Values estimated by a neural network:

[ML-r2SCANh] NaB3As (space group P-3m1): estimated band gap = 2.96 eV